At the ML-DFT (r2SCAN) level, calcium palladium indium germanide (Ca₂Pd₄InGe₃) (#115) shows an Im ε_inter at ħω = 2 eV of 10.2. At the ML-DFT (r2SCAN) level, intermetallic Zn₈Au₃Bi₂ (#65) shows an Im ε_inter at ħω = 2 eV of 23.2. At the ML-DFT (r2SCAN) level, scandium cobalt arsenide (Sc₃Co₄As₄) (#71) shows an Im ε_inter at ħω = 2 eV of 18.7. At the ML-DFT (r2SCAN) level, intermetallic SrCu₂SnPd₂ (#74) shows an Im ε_inter at ħω = 2 eV of 12.6. According to ML-DFT (r2SCAN), Cu2Sn4Ir7Pt6Rh3 (R-3m) has an Im ε_inter at ħω = 2 eV of 25.5. According to ML-DFT (r2SCAN), intermetallic Y₃TiSn (#12) has an Im ε_inter at ħω = 2 eV of 18.0. At the ML-DFT (r2SCAN) level, thorium nickel germanide (ThNi₂Ge₂) (#139) shows an Im ε_inter at ħω = 2 eV of 13.6. According to ML-DFT (r2SCAN), magnesium silicide (MgSi₂) (#15) has an Im ε_inter at ħω = 2 eV of 12.3. At the ML-DFT (r2SCAN) level, hafnium palladium antimonide (Hf₆PdSb₂) (#115) shows an Im ε_inter at ħω = 2 eV of 20.9. According to ML-DFT (r2SCAN), intermetallic LaAu₃Pd₄ (#123) has an Im ε_inter at ħω = 2 eV of 19.9. At the ML-DFT (r2SCAN) level, intermetallic Ra₂Pt₃CaZn₄ (#11) shows an Im ε_inter at ħω = 2 eV of 13.6. According to ML-DFT (r2SCAN), Mg2PdPt (Cm) has an Im ε_inter at ħω = 2 eV of 12.7. According to ML-DFT (r2SCAN), Cd5 Mg3 N1 Sb1 (#99) has an Im ε_inter at ħω = 2 eV of 26.2. At the ML-DFT (r2SCAN) level, Al1 Au1 Hf2 Pd11 Zn1 (#119) shows an Im ε_inter at ħω = 2 eV of 28.3. At the ML-DFT (r2SCAN) level, intermetallic Nb₃W₂In₂ (#2) shows an Im ε_inter at ħω = 2 eV of 27.5. According to ML-DFT (r2SCAN), magnesium cobalt telluride (Mg₅Co₆Te) (#65) has an Im ε_inter at ħω = 2 eV of 19.6. At the ML-DFT (r2SCAN) level, Hf2Zn4Ga12Cu (P-4m2) shows an Im ε_inter at ħω = 2 eV of 36.5. According to ML-DFT (r2SCAN), Ni20Sn3B6 (Fm-3m) has an Im ε_inter at ħω = 2 eV of 16.3. At the ML-DFT (r2SCAN) level, SrIr2Cu2B (P4/mmm) shows an Im ε_inter at ħω = 2 eV of 15.0. According to ML-DFT (r2SCAN), intermetallic NbNi₅Sn₂ (#71) has an Im ε_inter at ħω = 2 eV of 21.6. According to ML-DFT (r2SCAN), scandium cobalt germanide (Sc₄Co₇Ge₆) (#229) has an Im ε_inter at ħω = 2 eV of 26.5. According to ML-DFT (r2SCAN), CoIrCuAs (F-43m) has an Im ε_inter at ħω = 2 eV of 20.0. According to ML-DFT (r2SCAN), Ba2HfIn7Cu2Si (C2/m) has an Im ε_inter at ħω = 2 eV of 23.6. According to ML-DFT (r2SCAN), BaTi12B6 (R-3m) has an Im ε_inter at ħω = 2 eV of 19.0. According to ML-DFT (r2SCAN), intermetallic Sr₄Cu₂Sn₃ (#12) has an Im ε_inter at ħω = 2 eV of 14.3. According to ML-DFT (r2SCAN), calcium nickel palladium germanide (Ca₂NiPd₃Ge₄) (#129) has an Im ε_inter at ħω = 2 eV of 9.9. According to ML-DFT (r2SCAN), Mn2InC (P63/mmc) has an Im ε_inter at ħω = 2 eV of 24.5. According to ML-DFT (r2SCAN), intermetallic Y₂ZrZn₆ (#191) has an Im ε_inter at ħω = 2 eV of 11.5. At the ML-DFT (r2SCAN) level, Br1 Co1 O1 Y4 (#63) shows an Im ε_inter at ħω = 2 eV of 13.9. At the ML-DFT (r2SCAN) level, HoWMn2 (Fm-3m) shows an Im ε_inter at ħω = 2 eV of 23.4. At the ML-r²SCAN+U level, Bi2LaO6 (P321) shows an Im ε_inter at ħω = 2 eV of 1.39. At the ML-DFT (r2SCAN) level, intermetallic Lu₂Ti₂Sn (#136) shows an Im ε_inter at ħω = 2 eV of 20.2.